Ga2S3 in Cc, Si on Ga's site / ML-r2SCAN with HSE06 band edges (remark: further charges may be stable) / (+1/0) CTL above the VBM 2.33 eV
CoFeTaTiAs2 in #25, antisite As on the Co sublattice (AsCo) / ML-r2SCAN with HSE06 band edges (remark: further charges may be stable) / (+1/0) CTL above the VBM 1.34 eV
ZrMg4N4 in #2, Sr dopant on a Zr site (SrZr) / ML-HSE (remark: further charges may be stable) / (+1/0) CTL above the VBM 0.62 eV
Y2GeO4F2 in #62, antisite O on the F sublattice (OF) / ML-HSE (remark: further charges may be stable) / (+1/0) CTL above the VBM 0.54 eV
NbCs3Te2S2 in #42, antisite Cs on the S sublattice (CsS) / ML-r2SCAN+rVV10 with HSE06 band edges (remark: further charges may be stable) / (+1/0) CTL above the VBM 1.55 eV
MgLi2Ge in #215, vanadium dopant on a Mg site / ML-r2SCAN with HSE06 band edges (remark: further charges may be stable) / (+1/0) CTL above the VBM 0.06 eV
zinc tetraborate (ZnB4O7) in #31, N dopant on an O site (NO) / ML-HSE (remark: further charges may be stable) / (+1/0) CTL above the VBM 0.41 eV
CuAg2PS4 in #31, interstitial S (S_i) / ML-HSE (remark: further charges may be stable) / (+1/0) CTL above the VBM 0.36 eV
Al2Mg3As4 in #15, antisite Al on the As sublattice (AlAs) / ML-HSE (remark: further charges may be stable) / (+1/0) CTL above the VBM 0.40 eV
Lu2WO6 in P212121, Zr on Lu's site / ML-HSE (remark: further charges may be stable) / (+1/0) CTL above the VBM 3.98 eV
antimony(III) sulfide (Sb2S3) in #12, Fe dopant on a S site (FeS) / ML-r2SCAN+rVV10 with HSE06 band edges (remark: further charges may be stable) / (+1/0) CTL above the VBM 0.90 eV
KNaLiAs in P-3m1, interstitial As / ML-HSE (remark: further charges may be stable) / (+1/0) CTL above the VBM 0.48 eV
silver gallium germanium sulfide (AgGaGeS4) in #82, Sb dopant on a Ge site (SbGe) / ML-HSE (remark: further charges may be stable) / (+1/0) CTL above the VBM 1.61 eV
BeLiN in #14, Al dopant on a Be site (AlBe) / ML-DD-RSH-CAM (remark: further charges may be stable) / (+1/0) CTL above the VBM 3.55 eV
Sb2Te2O in #166, interstitial Sb (Sb_i) / ML-HSE (remark: further charges may be stable) / (+1/0) CTL above the VBM 0.48 eV
dysprosium(III) oxide (Dy2O3) in #12, interstitial O (O_i) / ML-HSE (remark: further charges may be stable; 4f levels left out) / (+1/0) CTL above the VBM 0.51 eV